Predictions of a model fitted to DFT for real and hypothetical materials

ML-DFT (r2SCAN) run on Ga2O3 (C2/c), (20-1) surface, from the bulk band edges finished: IP = 8.34 eV